Mo(110)/BaO-terminated BaSnO3(001) by ML-r2SCAN+rVV10 with HSE06 band edges → n-type Schottky barrier -0.64 eV
Os(0001)/BaF2(111) by ML-r2SCAN+rVV10 with HSE06 band edges → n-type Schottky barrier 3.66 eV
Cu(111)/BaO(001) by ML-r2SCAN+rVV10 with HSE06 band edges → n-type Schottky barrier 1.69 eV
Mo(110) on LiGaO2(100) (β-NaFeO2 structure) by ML-r2SCAN+rVV10 with HSE06 band edges → n-type Schottky barrier 1.15 eV